Neural-network predictions (not first-principles results)

compound & space group & case & functional & ionization energy [eV] \\
\hline
(01$\bar{1}$2)-oriented K$_{2}$Pd$_{3}$SnSe$_{6}$ surface & R$\bar{3}$m & from the bulk band edges & ML-r2SCAN+rVV10 & 5.06 \\